Rough figures, taken from calculations and perturbed at random

With approximate HSE06, we obtain for interstitial C atoms with charge +2 in wurtzite AlN a kinetic barrier to long-range diffusion (within the (0 0 1) plane) of 1.35 eV.
With approximate HSE06, we obtain for Zn on Cu's site next to a vacancy of O in cuprite Cu2O a binding energy (positive if they attract) (Zn_Cu(-1) + v_O(0) → Zn_Cu–v_O(-1)) of 0.23 eV.
With approximate HSE06, we obtain for Y on Hf's site next to Y on Zr's site in HfZrO4 (Pc) (an ordered alloy) (remark: the host may rearrange around Y_Hf–Y_Zr(+1)) a +1/0 level relative to the VBM of 0.65 eV.
Calculations on Ru interstitial carrying total charge +2 in wurtzite BeO with approximate r2SCAN yield a migration barrier (in all three dimensions) of 3.27 eV.
With approximate HSE06, we obtain for Zn on the In site beside Mg replacing an In atom in ZB InP a binding energy (Fermi level at mid-gap) of -0.17 eV.
With approximate HSE06, we obtain for the Li_Ga-P_N complex in wurtzite GaN (remark: Li_Ga–P_N can rearrange into a lower defect) a pair binding energy (Li_Ga(-1) + P_N(0) → Li_Ga–P_N(-1)) of 1.3 eV.
Calculations on substitutional P on the Si site directly beside a single Ga atom replacing Si in diamond cubic Si (Fd-3m) with approximate HSE06 yield a charge-neutral pair binding energy of 1.76 eV.
With approximate HSE06, we obtain for vacancy-mediated Ga diffusion in SiC (P63mc) (4H, on Si's site, paired with a vacancy of Si, charge -2, unpaired electrons: 3) (remark: The lowest form has the vacancy as far from the guest as the definition allows, so they may repel, and be kept together only by the definition; At the lowest form or the saddle a carrier is only weakly bound, and spreads over much of the supercell; If the spin changes on the way, to 1 unpaired electrons, the barrier in r2SCAN could be as low as 3.64 eV; If the spin changes on the way, to 1 unpaired electrons, the barrier in HSE06 could be as low as 3.52 eV) a rate-limiting migration barrier (within the (0 0 1) plane) of 4.09 eV.